{"compound": "W(110) on ZrSi2(111)", "method": "ML-r²SCAN+rVV10", "remark": "this method failed a lab check", "ideal work of separation (W_sep) [J m-2]": 4.06}
{"compound": "Pb(001) on La2SiO5(−101) (X1 oxyorthosilicate structure)", "method": "ML-r²SCAN+rVV10", "remark": "this method failed a lab check", "ideal work of separation (W_sep) [J m-2]": 0.45}
{"compound": "Fe(110) on Nb2C(01−12)", "method": "ML-r²SCAN+rVV10", "remark": "this method failed a lab check", "ideal work of separation (W_sep) [J m-2]": 3.77}
{"compound": "Cd(0001) on ZrC(001) (rock salt structure)", "method": "ML-r²SCAN+rVV10", "remark": "this method failed a lab check", "ideal work of separation (W_sep) [J m-2]": 1.36}